{"compound": "amorphous SiO2/HfO2 with an oxide layer of 75% Be and 25% Nd", "method": "ML-r²SCAN", "remark": "a learned potential made the glass; this method failed a lab check; the HfO2 is largely crystalline", "threshold shift [V]": -0.14}
{"compound": "amorphous SiO₂/HfO₂ with a mixed-oxide dipole layer (75% Tb, 25% Sc)", "method": "ML-r²SCAN", "remark": "a learned potential made the glass; this method failed a lab check; the HfO2 is largely crystalline", "threshold shift [V]": -0.36}